Approximate values from a learned model for materials that may not exist

Calculations on cubic TiN(100)/orthorhombic Ba₃P₄(100) with ML-r2SCAN+rVV10 (remark: this method failed a lab check) yield a work of separation of 0.80 J/m².
With ML-r2SCAN+rVV10, we obtain for F-43m BAs(110) on Pn-3m Cu2O(111) (remark: this method failed a lab check) a work of separation of 1.56 J/m².